Hf impurity in Al at T = 700 K; ML-r²SCAN; free energy of grain boundary segregation: -0.33 eV